formula; theory; remark; Schottky barrier height for electrons [eV]
RhGa on Ge(001); ML-r²SCAN with HSE06 band edges; this method failed a lab check; 0.6
ScH2/InGaP2(110) interface; ML-r²SCAN with HSE06 band edges; this method failed a lab check; 0.7
ZrRh3 on ZnS(110); ML-r²SCAN with HSE06 band edges; this method failed a lab check; 1.2
ZrCr2/AlN(0001) interface; ML-r²SCAN with HSE06 band edges; this method failed a lab check; 2.9
PtGe2 on 6H-SiC(0001); ML-r²SCAN with HSE06 band edges; this method failed a lab check; 1.4
Zr2Pd/O-terminated diamond(001) interface; ML-r²SCAN with HSE06 band edges; this method failed a lab check; 3.1
YSe on GaSb(001); ML-r²SCAN with HSE06 band edges; this method failed a lab check; 0.5
In/c-BN(110) interface; ML-r²SCAN with HSE06 band edges; this method failed a lab check; 2.0
YIr2 on SiGe(110); ML-r²SCAN with HSE06 band edges; this method failed a lab check; 0.7
Nb3Ge/c-BN(110) interface; ML-r²SCAN with HSE06 band edges; this method failed a lab check; 3.0
TiCu2Al on β-Ga2O3(-201); ML-r²SCAN with HSE06 band edges; this method failed a lab check; -0.2
V2H on SiGe(110); ML-r²SCAN with HSE06 band edges; this method failed a lab check; 0.6
PtGa2/AlN(000-1) interface; ML-r²SCAN with HSE06 band edges; this method failed a lab check; 2.9
Pd3Pb on GaN(0001); ML-r²SCAN with HSE06 band edges; this method failed a lab check; 1.1
Cr3Ge/H-terminated diamond(110) interface; ML-r²SCAN with HSE06 band edges; this method failed a lab check; 4.9
NbO/H-terminated diamond(111) interface; ML-r²SCAN with HSE06 band edges; this method failed a lab check; 4.6
FeB4/Ga2AsP(001) interface; ML-r²SCAN with HSE06 band edges; this method failed a lab check; 1.0
PtSi/GaN(000-1) interface; ML-r²SCAN with HSE06 band edges; this method failed a lab check; 0.7
BeAu on ZnO(0001); ML-r²SCAN with HSE06 band edges; this method failed a lab check; -0.7
Rh2Ge/Ga2AsSb(110) interface; ML-r²SCAN with HSE06 band edges; this method failed a lab check; 0.1
VRh/Ge(111) interface; ML-r²SCAN with HSE06 band edges; this method failed a lab check; 0.6
Tm/AlN(0001) interface; ML-r²SCAN with HSE06 band edges; "this method failed a lab check; 4f levels left out"; 2.2
ScCu/diamond(001) interface; ML-r²SCAN with HSE06 band edges; this method failed a lab check; 4.1
YC2/c-BN(110) interface; ML-r²SCAN with HSE06 band edges; this method failed a lab check; 2.2